Approximate values from a learned model for real and hypothetical materials (not first-principles results).

We ran ML-r2SCAN+rVV10 with HSE06 band edges on a monoclinic Nb2O5(100)/rhombohedral CaCN2(01-12) stack and found that its valence offset (film less substrate) is -2.2 eV.